Machine-learning estimates for possibly hypothetical materials

Calculations on melt-quenched amorphous 92.5TiO2–7.5Al2O3 (mol%) with ML-r²SCAN+rVV10 (remark: a learned potential made the glass) yield a mass density (ρ) of 3.84 g cm⁻³.